Estimates for ideal, clean interfaces

Calculations on the tetragonal BaWO₄(001)/orthorhombic SrZrO₃(010) interface with ML-predicted r2SCAN+rVV10 yield a work of separation of 1.4 J/m2.
With ML-predicted r2SCAN+rVV10, we obtain for Ca(001)/4H-type SiC(10−10) (remark: this method failed its lab check) a work of separation of 2.67 J/m2.
Calculations on Im-3m W(100) on Fm-3m Ag(111) with ML-predicted r2SCAN+rVV10 yield a work of separation of 3.04 J/m2.
With ML-predicted r2SCAN+rVV10, we obtain for Hf(0001)/TaN-ended Ta₂N(−12−11) (remark: this method has passed no lab check, and failed one on pairs that react) a work of separation of 4.54 J/m2.
With ML-predicted r2SCAN+rVV10, we obtain for the hexagonal C(0001)/trigonal SiO₂(10-10) interface (remark: this method failed a lab check: work of separation) a work of separation of 0.35 J/m2.
Calculations on the cubic ErMg(110)/hexagonal La(0001) interface with ML-predicted r2SCAN+rVV10 yield a work of separation of 1.84 J/m2.
With ML-predicted r2SCAN+rVV10, we obtain for the cubic ZrRu(111)/trigonal Nd₂O₃(0001) interface (remark: this method failed a lab check: work of separation) a work of separation of 1.97 J/m2.
With ML-predicted r2SCAN+rVV10, we obtain for the monoclinic CoGe(001)/hexagonal Re(10-10) interface a work of separation of 4.54 J/m2.